Machine-learning estimates, not calculations

3C-SiC, 0 state of vacancy-mediated I_C (V_C partner) | estimated r2SCAN | activation energy for migration: 4.71 eV